Estimated by a model fitted to DFT

Pt3Sn(111) on PtSi(210) (MnP structure) by ML-estimated r2SCAN+rVV10 (remark: this method has passed no lab check, and failed one on pairs that react) → work of separation 2.86 J/m²
P4/mmm PdHg(110) deposited on Fm3̄m InTe(111) by ML-estimated r2SCAN+rVV10 → work of separation 1.47 J/m²